Estimates, from a fitted model

Columns: ML-estimated band gap [eV]; ML-estimated modulus of rigidity [GPa]; ML-estimated modulus of compression [GPa]; ML-estimated melting temperature T_m [K]; ML-estimated volume per atom [Å^3]
Li0.9Cs0.1I | 5.89 9.9 17 734 30.3
CsBaSbSe3 | 1.91 10.3 18 1049 36.1
SnAlFeO4 | 2.06 61 140 1543 11.63
Li0.8Zn0.38Ge1.62Ga0.2N3 | 3.51 87 140 1630 11.29
CuAl0.91Ga0.09Te2 (No. 122) | 1.99 24.2 53 1228 27.0
Cs2AgBi0.38Sb0.62Br6 (Fm-3m) | 2.13 8.9 23 811 35.9
RbPbI2.42Br0.58 | 2.09 7.0 14 715 42.0
Be2AsN3 (No. 36) | 4.85 151 200 1706 8.67